| compound | symmetry | functional | in-plane (ab) electron effective mass [mₑ] |
|---|---|---|---|
| Mg2KRbSb2 | P4mm, no. 99 | ML-r²SCAN+rVV10 | 0.23 |
| TiCs2Te3O12 | R-3m, no. 166 | ML-DFT-r2SCAN | 0.6 |